{"formula": "CuTiAu2", "sg": "Cmmm", "xc": "ML-DFT-r2SCAN", "ħω_p [eV]": 4.7}